{"formula": "Mn4Te5Zn(11-20) slab", "sg": "R3m", "xc": "ML-r2SCAN+rVV10", "ionization energy [eV]": 5.5}
{"formula": "BiSe3Te(100) slab", "sg": "P-1", "xc": "ML-r2SCAN+rVV10", "ionization energy [eV]": 5.2}